Approximate values from a learned model for materials that may not exist (not calculations):

When a (120) slab of SnGe2S3 (Pmn2_1, orthorhombic) (from the bulk band edges) is calculated with ML-r2SCAN+rVV10, the VBM depth below vacuum is 5.02 eV.

We ran ML-DFT-HSE06 on a (011) slab of NbVO5 (Pnma, orthorhombic) (from the bulk band edges) and found that its VBM depth below vacuum is 10.09 eV.

We ran ML-r2SCAN+U on a (201) slab of Sr2CrTeO6 (C2/m, monoclinic) (from the bulk band edges) and found that its VBM depth below vacuum is 3.34 eV.

We ran ML-DFT-HSE06 on a (101) slab of MgSnN2 (I-42d, tetragonal) (from the bulk band edges) and found that its VBM depth below vacuum is 5.79 eV.

We ran ML-DFT-HSE06 on a (0001) slab of Ba4Nb2O9 (P6_3/m, hexagonal) (from the bulk band edges) and found that its VBM depth below vacuum is 4.14 eV.

When a (010) slab of BaZnOTe (Cmcm, orthorhombic) (from the bulk band edges) is calculated with ML-DFT-r2SCAN, the VBM depth below vacuum is 5.42 eV.

We ran ML-DFT-HSE06 on a (101) slab of PuO2Cl2 (Pnma, orthorhombic) (from the bulk band edges) and found that its VBM depth below vacuum is 8.70 eV.

When a (10-2) slab of VF4 (P2_1/c, monoclinic) (from the bulk band edges) is calculated with ML-DFT-HSE06, the VBM depth below vacuum is 10.29 eV.

We ran ML-r2SCAN+U on a (110) slab of FeMoO4 (P2/c, monoclinic) (from the bulk band edges) and found that its VBM depth below vacuum is 6.46 eV.

When the (10-17) surface of LiCoS2 (R-3m) (from the bulk band edges) is calculated with ML-DFT-HSE06, the VBM depth below vacuum is 5.65 eV.

We ran ML-DFT-HSE06 on a (100) slab of Y2Fe2S5 (Cmc2_1, orthorhombic) (from the bulk band edges) and found that its VBM depth below vacuum is 5.52 eV.

When a (001) slab of CaZnSi2O6 (C2/c, monoclinic) (from the bulk band edges) is calculated with ML-DFT-r2SCAN, the VBM depth below vacuum is 7.00 eV.

When a (102) slab of Zn3BeTe4 (I-42m, tetragonal) (from the bulk band edges) is calculated with ML-DFT-HSE06, the VBM depth below vacuum is 5.63 eV.

We ran ML-DFT-HSE06 on a (001) slab of Cs3La(AsO4)2 (P2_1, monoclinic) (from the bulk band edges) and found that its VBM depth below vacuum is 6.15 eV.

When the (100) surface of MgSe (F-43m) (from the bulk band edges) is calculated with ML-DFT-HSE06, the VBM depth below vacuum is 6.72 eV.

We ran ML-DFT-r2SCAN on a (11-2) slab of CaTlF5 (C2/c, monoclinic) (from the bulk band edges) and found that its VBM depth below vacuum is 9.07 eV.

We ran ML-DFT-HSE06 on a (100) slab of Sr4TeSeS2 (P2/c, monoclinic) (from the bulk band edges) and found that its VBM depth below vacuum is 4.91 eV.

When a (211) slab of ZnTeO4 (P4/m, tetragonal) (from the bulk band edges) is calculated with ML-DFT-HSE06, the VBM depth below vacuum is 9.04 eV.

We ran ML-r2SCAN+rVV10 on the (10-10) surface of GeBN2Cl (P3) (from the bulk band edges) and found that its VBM depth below vacuum is 7.42 eV.

When the (110) surface of CaAlB3O7 (Cmme) (from the bulk band edges) is calculated with ML-DFT-r2SCAN, the VBM depth below vacuum is 8.07 eV.

When the (011) surface of HSm2TaO6 (P21/c) (from the bulk band edges) is calculated with ML-DFT-HSE06 (remark: 4f levels left out), the VBM depth below vacuum is 6.62 eV.

We ran ML-r2SCAN+U+rVV10 on the (10-2) surface of NaLaNiWO6 (P21/m) (from the bulk band edges) and found that its VBM depth below vacuum is 5.80 eV.

We ran ML-r2SCAN+U on a (110) slab of CrCdGeO6 (P4_2nm, tetragonal) (from the bulk band edges) and found that its VBM depth below vacuum is 7.02 eV.

When a (11-20) slab of AgTi2(AsO4)3 (R-3c, rhombohedral) (from the bulk band edges) is calculated with ML-DFT-HSE06, the VBM depth below vacuum is 9.66 eV.

When a (100) slab of HfOS (P2_1/c, monoclinic) (from the bulk band edges) is calculated with ML-DFT-HSE06, the VBM depth below vacuum is 7.53 eV.

We ran ML-DFT-HSE06 on a (11-20) slab of Mn3TeO6 (R-3, rhombohedral) (from the bulk band edges) and found that its VBM depth below vacuum is 5.51 eV.

When a (110) slab of Li2Tl2SeS3 (C2, monoclinic) (from the bulk band edges) is calculated with ML-DFT-HSE06, the VBM depth below vacuum is 6.39 eV.

When a (110) slab of Ga2GeS (I-42d, tetragonal) (from the bulk band edges) is calculated with ML-DFT-r2SCAN, the VBM depth below vacuum is 5.22 eV.

We ran ML-r2SCAN+U on a (100) slab of TiV3O8 (P1, triclinic) (from the bulk band edges) and found that its VBM depth below vacuum is 6.11 eV.

We ran ML-DFT-HSE06 on a (10-2) slab of CaAsS3 (P2_1/c, monoclinic) (from the bulk band edges) and found that its VBM depth below vacuum is 6.40 eV.

We ran ML-DFT-r2SCAN on a (110) slab of BaAl4Sb2O12 (I4/m, tetragonal) (from the bulk band edges) and found that its VBM depth below vacuum is 5.98 eV.

When a (210) slab of FeTi6SbO16 (P2, monoclinic) (from the bulk band edges) is calculated with ML-DFT-HSE06, the VBM depth below vacuum is 8.70 eV.